{"formula": "LaNd₃Al₄", "sg": "P4/mmm", "xc": "ML-r²SCAN", "shear modulus [GPa]": 33.5}
{"formula": "Mg₈AlMo₁₅O₃₂", "sg": "R3̄m", "xc": "ML-r2SCAN+U", "shear modulus [GPa]": 51}
{"formula": "PdZr₂Te₆", "sg": "C2/m", "xc": "ML-r2SCAN+rVV10", "shear modulus [GPa]": 15.2}
{"formula": "Ca₆ReO₈", "sg": "Fm3̄m", "xc": "ML-r²SCAN", "shear modulus [GPa]": 72}